Values estimated by a neural network for real and hypothetical materials:

With ML-r²SCAN, we obtain for Pb2TmSbS6 (space group R-3) a Debye temperature (Θ_D) of 240 K.
With ML-r²SCAN, we obtain for intermetallic BaAg2Pt (space group P6_3/mmc) a Debye temperature (Θ_D) of 176 K.
With ML-r²SCAN, we obtain for LaPtRuP2 (space group I-4m2) a Debye temperature (Θ_D) of 279 K.
Calculations on intermetallic MnNbPd2Au2 (space group Fmmm) with ML-r²SCAN yield a Debye temperature (Θ_D) of 271 K.
With ML-r²SCAN, we obtain for intermetallic Sc3VPd2 (space group Pmmm) a Debye temperature (Θ_D) of 338 K.
Calculations on copper beryllium oxide (Cu2Be4O5) (space group P4/mmm) with ML-r2SCAN+U yield a Debye temperature (Θ_D) of 737 K.
Calculations on SrPt2Al (space group P4/mmm) with ML-r²SCAN yield a Debye temperature (Θ_D) of 241 K.
Calculations on ordered Ti0.5Zr0.5Cu2 (space group F-43m) with ML-r²SCAN yield a Debye temperature (Θ_D) of 400 K.
Calculations on LaTi6In4PtAu4 (space group P2_1/m) with ML-r²SCAN yield a Debye temperature (Θ_D) of 262 K.
With ML-r²SCAN, we obtain for calcium silver bismuth fluoride (CaAgBiF6) (space group P-31c) a Debye temperature (Θ_D) of 196 K.
With ML-r²SCAN, we obtain for Nb6V4Ga3GeMo2 (space group P4/mmm) a Debye temperature (Θ_D) of 409 K.
With ML-r²SCAN, we obtain for intermetallic Ti2AlPd (space group P4/mmm) a Debye temperature (Θ_D) of 392 K.